Neural-network predictions for materials that may not exist (not simulated directly):

Task: estimate the ML-r2SCAN+rVV10 with HSE06 band edges result for the Cu3Au(111)–1L-ZrSe3 interface (remark: this method failed a lab check).
Answer: electron barrier 0.3 eV

Task: estimate the ML-r2SCAN+rVV10 with HSE06 band edges result for the cobalt(10-10)–1L-ZrS2 interface (remark: this method failed a lab check).
Answer: electron barrier 0.5 eV

Task: estimate the ML-r2SCAN+rVV10 with HSE06 band edges result for monolayer Sb2Te3 on NiSi2(110) (remark: this method failed a lab check).
Answer: electron barrier -0.1 eV

Task: estimate the ML-r2SCAN+rVV10 with HSE06 band edges result for the titanium diselenide–1L-ZrS3 interface (remark: this method failed a lab check).
Answer: electron barrier 0.8 eV